Q: What does ML-r2SCAN meta-GGA give for monoclinic Bi₃Sn₂Tl₃Se₁₀S₂₁ (space group P2₁/c)?
A: The splitting of the top two valence bands is 0.00 eV.

Q: What does ML-r2SCAN meta-GGA give for orthorhombic MnSn₂N (space group Cmcm)?
A: The ρ_calc is 6.8 g/cm3.

Task: estimate the ML-r2SCAN meta-GGA result for monoclinic Al₂InP₃ (space group Cc).
Answer: lattice contribution to the static dielectric constant 2.5

Task: estimate the ML-r2SCAN meta-GGA result for cubic PdRuMo₆ (space group Pm3̄).
Answer: λ × ρ0 11 ×10⁻¹⁶ Ω m²

Q: What does ML-r2SCAN meta-GGA give for NbNi2 (space group C2/m)?
A: The ε2^inter(2 eV) is 28.

Task: estimate the ML-r2SCAN meta-GGA result for triclinic Ta₃K₂CsF₁₈ (space group P1).
Answer: net magnetization 0.00 μB per atom

Q: What does ML-r2SCAN meta-GGA give for tetragonal Cu₃SrP (space group I4mm)?
A: The rms electron group velocity at EF is 5.7 ×10⁵ m/s.

Q: What does ML-r2SCAN meta-GGA give for FePd2Ga3 (space group P4/mmm)?
A: The bulk modulus is 146 GPa.

Q: What does ML-r2SCAN+rVV10 give for monoclinic BiZnF (space group Pc)?
A: The net magnetization is 0.00 μB per atom.

Task: estimate the ML-HSE06 hybrid DFT result for rhombohedral MgCu₂Te₂ (space group R3̄m).
Answer: optical index n 3.1

Task: estimate the ML-r2SCAN + SOC result for cubic CsW₂NO₂F₁₄ (space group Pa3̄).
Answer: linear-in-k valence-band spin-splitting parameter 0.000 eV Å

Task: estimate the ML-r2SCAN meta-GGA result for trigonal Ni₂ScLiP₂ (space group P3̄m1).
Answer: elastic constant C33 158 GPa

Q: What does ML-r2SCAN meta-GGA give for a neutral Tb vacancy defect (Vac_Tb) in CsCl-type AlTb (Tb-rich chemical potentials) (remark: 4f moments left out)?
A: The Δμ_tot is 0.0 μB.

Q: What does ML-r2SCAN meta-GGA give for rhombohedral Zn₈PdCa₃ (space group R3̄m)?
A: The lowest unscreened intraband plasma energy over electric-field directions is 4.3 eV.

Q: What does ML-r2SCAN shifted to the HSE06 gap give for Y2MnNb3Cu2O13 (space group Immm)?
A: The ideal solar cell efficiency for a 0.5 μm thick absorber with direct absorption only is 21 %.

Task: estimate the ML-r2SCAN + SOC result for orthorhombic ScFeBaO₄ (space group Imma).
Answer: SOC-induced spin-splitting parameter α (conduction band) 0.000 eV Å

Task: estimate the ML-r2SCAN meta-GGA result for tetragonal HfMgN₂ (space group I4₁/amd).
Answer: cohesion energy calculated with SO coupling 6.1 eV/atom

Task: estimate the ML-r2SCAN meta-GGA result for tetragonal Al₂PtSc₃ (space group P4/mmm).
Answer: modulus of elasticity 122 GPa

Q: What does ML-r2SCAN meta-GGA give for orthorhombic Ga₄Al₂Y₃ (space group Cmmm)?
A: The 450 nm reflectance is 50 %.

Q: What does ML-r2SCAN meta-GGA give for hexagonal GaNiHf (space group P6̄2m)?
A: The best-axis ρλ is 9 ×10⁻¹⁶ Ω m².

Task: estimate the ML-r2SCAN meta-GGA result for WFeMn2 (space group I4/mmm).
Answer: spin polarization ratio at the Fermi level -6 %

Q: What does ML-r2SCAN+U give for GaNi4Te5IO6 (space group Cm)?
A: The abs(P(EF)) is 3 %.

Q: What does ML-r2SCAN meta-GGA give for monoclinic Mo₂Ag₂NbHf₆Cs₁₆ (space group P2/c)?
A: The spin polarization ratio at the Fermi level is -7 %.

Task: estimate the ML-r2SCAN+rVV10 and r2SCAN result for Ti2In4Te3O15 (space group Aem2).
Answer: maximum thin-film energy harvesting figure of merit 4.4 GPa

Q: What does ML-r2SCAN+rVV10 give for hexagonal KGeP (space group P6₃mc)?
A: The vibrational free energy F_vib at T = 100 K is 29 meV atom⁻¹.

Q: What does ML-r2SCAN+rVV10 give for a film of cubic TbZn (100) on trigonal CaSb₂O₆ (101̄2), coincidence cell 3?
A: The interface dipole Δ is -1.0 eV.

Task: estimate the ML-r2SCAN+rVV10 result for tetragonal ordered BaIrGe₀.₅Sn₀.₅ (space group P4mm).
Answer: current spin polarization 2 %

Task: estimate the ML-r2SCAN meta-GGA result for orthorhombic SrTaSiIr₂Pd (space group Amm2).
Answer: net magnetization 0.00 μB per atom

Q: What does ML-HSE06 hybrid DFT give for PbHo2Se4 (space group Pnma) (remark: 4f levels left out)?
A: The estimated band gap with SOC is 2.2 eV.

Q: What does ML-r2SCAN+rVV10 give for monoclinic Zn₅PbS₆ (space group C2/m)?
A: The E_CB2 − E_CB1 is 0.5 eV.

Task: estimate the ML-PBEsol+U result for trigonal WIr₂O₆ (space group P321).
Answer: absolute infrared intensity of the most intense band 2056 km/mol

Q: What does ML-r2SCAN+rVV10 shifted to the HSE06 gap give for BaGa2GeSe6 (space group P1)?
A: The threshold energy for direct absorption of 10 per micrometer is 3.2 eV.